These calculated values have been blurred a little, so none is exact.

For the transition level ε(+/0) measured from the VBM of the Si–Si complex (Si_{C}–Si_{C}) in C (#227), approximate r2SCAN yields 0.53 eV.
For BaSO4(001) covered by Au(111) (remark: this method failed a lab check: a work of adhesion's change between two substrates), the work of separation at the approximate r²SCAN+rVV10 level of theory is 0.24 J m-2.
Approximate r2SCAN | Zn substituting for Al or Ga at the Al0.5Ga0.5As/GaAs(001) interface (0.78×10¹⁴ per cm²) | interfacial segregation energy relative to bulk GaAs | about -0.01 eV
Going by approximate r²SCAN+rVV10, the work of separation for Co2MnAl(100) [Fm-3m] on Cu2ZnGeSe4(001) [I-42m] (remark: this method failed a lab check: work of separation) should be 2.48 J m-2.
Note that the approximate r2SCAN upper bound on the 3D migration barrier for N_{i} migration in HfO2 (#14, monoclinic, 3- charge state) (remark: The r2SCAN search in 96 sites also met a path whose top is at only about 1.3 eV) is about 2.24 eV.
Estimated pair binding energy for neutral defects (> 0 is attractive) for the O–B complex (O_{As}–B_{Ga}) in GaAs (approximate HSE06): about 0.1 eV.
For the conduction band offset (YOBr relative to GeBi2Te4) of 1L-YOBr/1L-GeBi2Te4, approximate r²SCAN+rVV10 with HSE06 band edges yields about 2.29 eV.
The approximate HSE06 value of the pair binding energy for EF at the CBM (> 0 is attractive) for the vacancy–Ge complex (V_{N}–Ge_{Al}) in AlN (remark: Ge_Al–v_N(-4) may not be converged) is about 3.8 eV.
Turning to Sr3Nb on amorphous HfO2 (remark: a learned potential made the glass), the approximate r2SCAN work of separation W_sep without relaxation amounts to about 2.71 J m-2.
Entry for C on As's site next to a vacancy of As in zinc-blende AlAs (F-43m): approximate HSE06 transition level ε(2+/0) measured down from the CBM = 2.05 eV.
Evaluating the three-dimensional migration energy for V_{O}-mediated F_{O} diffusion in LaAlO3 (#167, rhombohedral, 3+ charge state) (remark: The guest and the vacancy have formal charges of one sign, so they may repel, and be kept together only by the definition) with approximate r2SCAN gives about 0.77 eV.
In the approximate r2SCAN description of V_{Ca}-mediated Sn_{Ca} diffusion in CaF2 (#225, fluorite-type, neutral charge state), the energy at the top of the highest solute-atom jump is about 1.3 eV.
Next is CdZnTe2(100) [P-4m2] [zincblende (110)]/SrTiO3(110) [Pm-3m], where approximate r²SCAN+rVV10 with HSE06 band edges puts the valence band offset (CdZnTe2 relative to SrTiO3) at about 2.2 eV.
When ZrGe2 deposited on 6H-SiC(0001) (remark: this method failed its lab check) is treated with approximate r²SCAN with HSE06 band edges, the n-type Schottky barrier height is about 0.7 eV.
Applied to the Si–Mg complex (Si_{Ga}–Mg_{Zn}) in InGaZnO4 (#10, an ordered alloy), approximate HSE06 gives the pair binding energy for neutral defects (> 0 is attractive) as about -0.15 eV.
For the F–S complex (F_{i}–S_{C}) in 4H-SiC, the pair binding energy for neutral defects (> 0 is attractive) expected from approximate HSE06 is about 3.3 eV.
The table lists the approximate HSE06 (VASP, unrelaxed, k points: 2) ΦBn shift for the As_Si defect coordinated to 2 Mo and 3 Si at site 2 in plane 1 of Si/a-Mo0.33Si0.67 junction sample 1 as -0.1 eV.
Approximate r²SCAN+rVV10 with HSE06 band edges conduction band offset (WTe2 relative to MoSe2) for 1L-WTe2/1L-MoSe2: 0.28 eV.
